Estimated by a model fitted to DFT

Task: estimate the ML-predicted r2SCAN+rVV10 result for cubic La(100) grown on hexagonal Be(10-10).
Answer: work of separation 2.99 J/m²

Q: What does ML-predicted r2SCAN+rVV10 give for Fm-3m TaC(100) on Fm-3m TiC(100)?
A: The work of separation is 4.31 J/m².